Output of a DFT surrogate for real and hypothetical materials

Within ML-r²SCAN+U and HSE06, CaMn₄O₅ (I4̄, no. 82) is found to have an εs of 9.3.
CaMg₃Si₄O₁₂ (C2, no. 5) was studied in ML-DFT (r2SCAN), where its εs equals 7.6.
Within ML-r²SCAN+U and HSE06, Y₂CoInO₆ (P2₁/c, no. 14) is found to have an εs of 16.6.
GaVO3 (R-3) was studied in ML-hybrid DFT (HSE06), where its εs equals 16.5.
Within ML-r²SCAN and r²SCAN+rVV10, Ba₂BiInS₅ (Cmc2₁, no. 36) is found to have an εs of 22.0.
BaAsO₃ (P2₁/c, no. 14) was studied in ML-DFT (r2SCAN), where its εs equals 9.1.
Bi2S3O12 (C2/c) was studied in ML-DFT (r2SCAN), where its εs equals 18.7.
NaBaSnSbO₆ (P4₂/mmc, no. 131) was studied in ML-hybrid DFT (HSE06), where its εs equals 17.5.
Within ML-r²SCAN+U and HSE06, BiMnTaO6 (P42nm) is found to have an εs of 41.8.
Within ML-DFT (r2SCAN), MgNb₂O₄ (Pnnm, no. 58) is found to have an εs of 12.1.
Within ML-r²SCAN and r²SCAN+rVV10, NaTbCdTe3 (P-4m2) is found to have an εs of 13.7.
Within ML-DFT (r2SCAN), Cu₂MgPTeSe₃ (Cm, no. 8) is found to have an εs of 11.2.
Within ML-r²SCAN+U, with HSE06's ε∞, C₈H₁₄N₂O₉ (P2₁, no. 4) is found to have an εs of 4.20.
Within ML-DFT (r2SCAN), Th7Zr3O20 (P-1) is found to have an εs of 22.7.
K₄SnPoSe₄ (P2₁/c, no. 14) was studied in ML-r²SCAN and r²SCAN+rVV10, where its εs equals 8.1.
K₂NiTe₂ (Immm, no. 71) was studied in ML-r²SCAN and r²SCAN+rVV10, where its εs equals 9.4.